CsCuAuNbTe4 (#33) by ML-r2SCAN, quasi-harmonic to first order => average linear CTE at 300 K (r2SCAN) 21.1 10⁻⁶/K